Rough figures, taken from calculations and perturbed at random.

For a system consisting of the hydrogen interstitial at the interface between Al₀.₂₅Ga₀.₇₅N and the GaN(0001) substrate (2.85×10¹⁴ per cm²), the approximate DFT (r2SCAN) energy relative to the main interface site (as an interstitial, in the interior of Al0.25Ga0.75N) is about -0.04 eV.
The approximate DFT (r2SCAN) functional places the energy relative to the main interface site (in place of Si, in the third atomic layer of Si) for the Si₀.₅Ge₀.₅/Si(001) heterostructure with an interfacial Ge or Si atom replaced by As (1.69×10¹⁴ per cm²) (remark: the alloy is an ordered stand-in) at about 0.0 eV.
Property: energy relative to the main interface site (in place of N, in the interior of GaN); system: In₀.₂₅Ga₀.₇₅N on (0001) GaN with S substitution for N at the interface (2.85×10¹⁴ per cm²); approximate DFT (r2SCAN) value: 0.5 eV.
Going by approximate hybrid DFT (HSE06), the energy relative to the main interface site (in place of Si, in the second atomic layer of Si) for N substituting for Si at the interface between GaP and the Si(001) substrate (1.69×10¹⁴ per cm²) (remark: another sort of site lies lower) should be 0.05 eV.
Approximate hybrid DFT (HSE06) puts the energy relative to the main interface site (in place of N, in the interior of In0.25Ga0.75N) for In₀.₂₅Ga₀.₇₅N on (0001) GaN with Se substitution for N at the interface (2.85×10¹⁴ per cm²) at about 0.12 eV.
As for a substitutional Sb impurity (As or P site) at the In₀.₅Ga₀.₅P/GaAs(001) interface (1.56×10¹⁴ per cm²), the energy relative to the main interface site (in place of As, in the interior of GaAs) with approximate hybrid DFT (HSE06) comes out at 0.0 eV.
For the Si₀.₇₅Ge₀.₂₅/Si(001) heterostructure with an interfacial Ge or Si atom replaced by Sb (1.69×10¹⁴ per cm²) (remark: the alloy is an ordered stand-in), we find the approximate hybrid DFT (HSE06) energy relative to the main interface site (in place of Ge, in the interior of Si0.75Ge0.25) to be about 0.03 eV.
The entry for zinc replacing germanium or silicon at the interface of Si₀.₅Ge₀.₅ grown on (001)-oriented germanium (1.55×10¹⁴ per cm²) (remark: the alloy is an ordered stand-in) records the approximate hybrid DFT (HSE06) energy relative to the main interface site (in place of Si, in the interior of Si0.5Ge0.5) as about 0.4 eV.
The value we adopt for the approximate DFT (r2SCAN) energy relative to the main interface site (in place of Ga, in the second atomic layer of Al0.25Ga0.75As) of Mn in place of Al or Ga at the interface of Al0.25Ga0.75As on GaAs(001) (1.56×10¹⁴ per cm²) is about 0.05 eV.
The approximate DFT (r2SCAN) energy relative to the main interface site (as an interstitial, in the interior of GaAs) for H as an interstitial at the interface of AlAs on GaAs(001) (1.56×10¹⁴ per cm²) (remark: a nearly equal site gives another shift) is 0.12 eV.
For interstitial O at the Ge/Si(111) interface (1.95×10¹⁴ per cm²), approximate DFT (r2SCAN) gives the energy relative to the main interface site (as an interstitial, in the interior of Si) as 0.0 eV.
With the approximate DFT (r2SCAN) functional, the energy relative to the main interface site (in place of Ge, in the second atomic layer of Si0.75Ge0.25) for the Si₀.₇₅Ge₀.₂₅/Si(110) heterostructure with an interfacial Ge or Si atom replaced by Zn (1.19×10¹⁴ per cm²) (remark: the alloy is an ordered stand-in) works out to about 0.1 eV.
Property: energy relative to the main interface site (in place of Ga, in the interior of Al0.5Ga0.5As); system: a substitutional Mn impurity (Al or Ga site) at the Al₀.₅Ga₀.₅As/GaAs(001) interface (1.56×10¹⁴ per cm²); approximate DFT (r2SCAN) value: about 0.03 eV.
The energy relative to the main interface site (in place of Ga, in the second atomic layer of GaAs) for a substitutional Zn impurity (Al or Ga site) at the Al₀.₅Ga₀.₅As/GaAs(001) interface (1.56×10¹⁴ per cm²), according to approximate hybrid DFT (HSE06), is 0.04 eV.
In this work, the energy relative to the main interface site (as an interstitial, in the interior of Si) for an interstitial H atom at the Si₀.₅Ge₀.₅-on-Si(110) interface (1.19×10¹⁴ per cm²) (remark: the alloy is an ordered stand-in) at the approximate hybrid DFT (HSE06) level is -0.03 eV.
The value we adopt for the approximate DFT (r2SCAN) energy relative to the main interface site (in place of As, in the interior of GaAs) of Al₀.₅Ga₀.₅As on (001) GaAs with Se substitution for As at the interface (1.56×10¹⁴ per cm²) is about 0.06 eV.
In this work, the energy relative to the main interface site (in place of Si, in the third atomic layer of Si) for P substituting for Ge or Si at the Ge/Si(110) heterointerface (1.59×10¹⁴ per cm²) at the approximate hybrid DFT (HSE06) level is about 0.0 eV.
